A substitutional Al impurity at the Ge site in triclinic Ge3Si13 in P1 was studied in ML-r2SCAN with HSE06 band edges (remark: further charges may be stable), where its transition level above valence band (0/-1) equals 0.02 eV.

Within ML-HSE, a substitutional Mg impurity at the Te site in hexagonal Ga4TeSe3 in P6_3mc (remark: further charges may be stable) is found to have a transition level above valence band (0/-1) of 0.73 eV.

Within ML-DD-RSH-CAM, a Cu antisite on the Cd site in tetragonal Cu2CdSnTe4 in I-42m (remark: further charges may be stable) is found to have a transition level above valence band (0/-1) of 0.06 eV.

A substitutional C impurity at the As site in tetragonal GaAlAs2 in P-4m2 was studied in ML-r2SCAN with HSE06 band edges (remark: further charges may be stable), where its transition level above valence band (0/-1) equals 0.03 eV.

Within ML-DD-RSH-CAM, a Ga antisite on the P site in monoclinic Ga3PTe3 in Cc (remark: further charges may be stable) is found to have a transition level above valence band (0/-1) of 0.32 eV.

Within ML-r2SCAN+rVV10 with HSE06 band edges, a substitutional Sn impurity at the As site in orthorhombic Sr3AlAs3 in Cmce (remark: further charges may be stable) is found to have a transition level above valence band (0/-1) of 0.74 eV.

A substitutional N impurity at the S site in cubic copper niobium sulfide in P-43m was studied in ML-HSE (remark: further charges may be stable), where its transition level above valence band (0/-1) equals 0.80 eV.

A substitutional H impurity at the Te site in orthorhombic CsLiSiTe3 in C222_1 was studied in ML-HSE (remark: further charges may be stable), where its transition level above valence band (0/-1) equals 1.10 eV.